film of ScPd3 on Ga2AsSb(001) by ML-r²SCAN => areal energy density of the interface 0.34 J/m²
film of ZrCr2 on InAlAs2(001) by ML-r²SCAN => areal energy density of the interface -0.02 J/m²
film of Ti3Sb on ZnO(000-1) by ML-r²SCAN => areal energy density of the interface -4.44 J/m²
film of PtAl2 on ZnO(0001) by ML-r²SCAN => areal energy density of the interface -2.58 J/m²
film of YIr on AlGaSb2(110) by ML-r²SCAN => areal energy density of the interface -0.14 J/m²
film of Au2Ga on Si(111) by ML-r²SCAN => areal energy density of the interface 0.34 J/m²
film of HfAl3 on CdS(10-10) by ML-r²SCAN => areal energy density of the interface 0.52 J/m²
film of Co2Si on Si(001), with Pt segregated at the interface by ML-r²SCAN => areal energy density of the interface 0.45 J/m²